These calculated values have been blurred a little, so none is exact

| compound | space group | system | functional | result |
|---|---|---|---|---|
| wurtzite GaN | P63mc | Ge on Ga's site next to a vacancy of N | approximate HSE06 | CBM-referenced depth of ε(+2/+1) 0.88 eV |
| monoclinic HfO2 | - | W atom occupying a Hf site | approximate HSE06 | position of the +1/0 level above the VBM 4.28 eV |